Surrogate-model predictions

When the Ni2In3(0001) [P-3m1]/GaP(100) [F-43m] interface is calculated with ML-estimated r2SCAN+rVV10 (remark: this method failed a lab check: work of separation), the work of separation W_sep is 1.6 J m-2.